According to ML-r²SCAN, CdRu2(P2O7)2 in No. 2 has a longitudinal wave velocity of 6.02 km/s.

At the ML-r²SCAN+rVV10 level, Nb3WS8 in No. 8 shows a longitudinal wave velocity of 4.33 km/s.

At the ML-r²SCAN level, Ba15Zn3As3Rh2F5 in Pc shows a longitudinal wave velocity of 3.06 km/s.

According to ML-r²SCAN+rVV10, NaRhSe2 in No. 164 has a longitudinal wave velocity of 4.22 km/s.